Estimated by a model fitted to DFT

Interstitial nitrogen beside a tin atom occupying a carbon site in diamond was studied in ML-HSE06 (remark: shallow levels aren't counted), where its ε(+1/0) above the valence band maximum equals 1.98 eV.